At the ML-r²SCAN+U level, Li2VO9Os2 (space group I4cm, No. 108) (remark: without LO-TO splitting) shows an ω_max(Γ) of 925 cm-1.